Predictions of a model fitted to DFT for possibly hypothetical materials (not simulated directly)

compound & space group & method & phonon-limited resistivity at 300 K [μΩ cm] \\
\hline
Mg14NiZn & P-6m2 & ML-DFT (PBEsol) & 10 \\